ML-r2SCAN+rVV10 predicts that Pd(111) on TaB(111) (CrB structure) (remark: this method failed a lab check) has a work of separation of 4.7 J/m².
ML-r²SCAN gives Sr3SiNi16Ge16 in Fm-3m, No. 225 a predicted band gap of 0.0 eV.